formula & symmetry & system & theory & CBM depth below vacuum [eV] \\
\hline
In₂Bi₂O₇ & Cm, no. 8 & (110) surface, from the bulk band edges & ML-r²SCAN+U & 4.59 \\